Estimates, from a fitted model

For each compound: ML-estimated band gap E_g [electron volts]; ML-estimated incompressibility [gigapascals]; ML-estimated temperature of fusion [K]; ML-estimated enthalpy of formation ΔH_f [eV/atom]
Pb3Cr2Ta4O16: 2.40 128 1800 -2.48
ordered Mg0.5Hg1.5SeCl2: 2.37 26.2 740 -0.97
Na2Cd2S3: 2.68 35.9 1200 -0.97
Zn0.95Hg0.05S: 3.22 76 1800 -1.00
I4/m Ag4SO5: 1.91 69 950 -0.78
PrRbGeSe4: 2.30 21.7 1200 -1.33
Cu0.7Mg0.3O: 1.00 100 1600 -1.44
Ga2TmIO4: 3.44 91 1800 -2.53
K2HgGeSe4: 2.27 21.4 940 -0.81
La3InCuSe7: 1.82 53 1500 -1.64
SnAlTe: 1.24 29.1 940 -0.37
Tl0.7Ga0.8Si0.3S2: 2.87 30.5 1000 -0.81
Cd0.8Mg0.2S (P63mc, No. 186): 2.87 60 1600 -0.95
Ge0.05Ce3.95Se3O4: 1.60 83 2000 -3.11
InLaHg5Te8: 0.75 34.5 960 -0.47
Te0.37Se0.63: 1.15 18.8 620 -0.03
Pb2MnS4: 1.05 35.6 1100 -0.56
Cs2Ti0.4Sn0.6I6: 1.04 10.4 740 -1.14
Cu2Mn0.2Cd0.8SnS4: 1.43 67 1100 -0.54
Al0.91B0.09N: 5.86 216 2200 -1.57
H6PtV6O20: 2.12 38.1 720 -1.81
Fddd Ba3SiCl2: 0.95 27.5 1300 -1.71
Li2Ge2Zn3S8: 3.28 44.8 1200 -0.92
Hg0.75Mn0.25Ga2Se4: 1.91 42.6 1100 -0.65
AlRb3Ge2Se7: 2.17 17.4 940 -0.98
TlY2CsS4: 2.62 45.6 1600 -1.91
SnAgEuS4: 1.51 56 1100 -1.01
B8Br15N25: 4.05 11.4 410 -0.05
La0.35Y0.65H3: 2.30 75 1300 -0.62
SnGe0.1O1.9: 3.46 130 1500 -1.87
Y0.92Cr0.08PdSb (F-43m, No. 216): 0.25 94 1600 -1.12
Aea2 Ti2CN4: 1.98 138 1500 -0.94